Learned estimates of DFT results for known or invented materials (not calculations):

Calculations on the (101̄1) surface of Y₄P₂S (R3̄m) with ML-DFT (r2SCAN) yield a surface energy σ of 1.08 J/m^2.